Machine-learning estimates for possibly hypothetical materials.

ML-r²SCAN run on ReNa5O6 [C2/m, #12] finished: F_vib(600 K) = -58 meV atom⁻¹
ML-r²SCAN+rVV10 run on BTeO6N [Cmce, #64] finished: F_vib(600 K) = 1 meV atom⁻¹
ML-r²SCAN+rVV10 run on CdKI3 [R-3, #148] finished: F_vib(600 K) = -281 meV atom⁻¹
ML-r²SCAN+U run on MnMg3K4O6 [P21/c, #14] finished: F_vib(600 K) = -85 meV atom⁻¹
ML-r²SCAN+rVV10 run on barium diselenide [C2/c, #15] finished: F_vib(600 K) = -233 meV atom⁻¹
ML-r²SCAN run on GaAl3 [Pnma] finished: F_vib(600 K) = -135 meV atom⁻¹
ML-r²SCAN run on PdNi3In21Cr10 [P63mc, #186] finished: F_vib(600 K) = -200 meV atom⁻¹
ML-r²SCAN+U run on CrBF5 [C2/c, #15] finished: F_vib(600 K) = -64 meV atom⁻¹